# Learned estimates of DFT results for materials that may not exist

1. monoclinic Hf15PdSi16 [Cm]: ML-r2SCAN plasma frequency along the direction where it is highest 2.5 eV
2. tetragonal Ca2Sn9Sr [P4/mmm]: ML-r2SCAN plasma frequency along the direction where it is highest 4.7 eV
3. tetragonal Al4P2Sr [I4/mcm]: ML-r2SCAN plasma frequency along the direction where it is highest 3.9 eV
4. ScV6Ba [Amm2]: ML-r2SCAN plasma frequency along the direction where it is highest 2.3 eV
5. rhombohedral In8Sn3Sr3 [R-3m]: ML-r2SCAN plasma frequency along the direction where it is highest 4.3 eV
6. rhombohedral AgGa3PdPt3 [R-3]: ML-r2SCAN plasma frequency along the direction where it is highest 5.1 eV
7. tetragonal Ce2MgRh2 [P4/mbm]: ML-r2SCAN plasma frequency along the direction where it is highest 2.3 eV
8. Hf2Ga14Cu6Ag11 [Fmm2]: ML-r2SCAN plasma frequency along the direction where it is highest 4.9 eV
9. orthorhombic CuHfLa [Cmcm]: ML-r2SCAN plasma frequency along the direction where it is highest 4.2 eV
10. monoclinic Hf2N3P3Ti4 [C2/c]: ML-r2SCAN plasma frequency along the direction where it is highest 3.0 eV
11. Y4TaCoAu2 [P2/m]: ML-r2SCAN plasma frequency along the direction where it is highest 3.1 eV
12. orthorhombic Al8AsAu5CrV5 [Immm]: ML-r2SCAN plasma frequency along the direction where it is highest 2.6 eV
13. Ce3GaCo3Pt2 [C2/m]: ML-r2SCAN plasma frequency along the direction where it is highest 2.2 eV
14. Sc3TiCo2In3 [P-62m]: ML-r2SCAN plasma frequency along the direction where it is highest 3.2 eV
15. BaCs2Bi2 [P4/mbm]: ML-r²SCAN+rVV10 plasma frequency along the direction where it is highest 1.6 eV
16. trigonal Ge3N3Na2Sn3Ti4Zr4 [P3m1]: ML-r2SCAN plasma frequency along the direction where it is highest 3.9 eV
17. monoclinic GaIrSr2V2Zn4 [Cm]: ML-r2SCAN plasma frequency along the direction where it is highest 2.7 eV
18. trigonal Co2MnTa [P-3m1]: ML-r2SCAN plasma frequency along the direction where it is highest 3.4 eV
19. MoNi5Au2 [I4/mmm]: ML-r2SCAN plasma frequency along the direction where it is highest 3.9 eV
20. orthorhombic PtV11 [Immm]: ML-r2SCAN plasma frequency along the direction where it is highest 5.7 eV
21. orthorhombic AgPtSe2 [Cmcm]: ML-r²SCAN+rVV10 plasma frequency along the direction where it is highest 4.2 eV
22. rhombohedral PtSe2Tl6 [R-3]: ML-r²SCAN+rVV10 plasma frequency along the direction where it is highest 1.3 eV
23. tetragonal In4Ni2Rh4Sr2Te [P4/mmm]: ML-r2SCAN plasma frequency along the direction where it is highest 3.4 eV
24. trigonal Ag4Ba3CaO12Zn4 [P-3m1]: ML-r2SCAN plasma frequency along the direction where it is highest 1.9 eV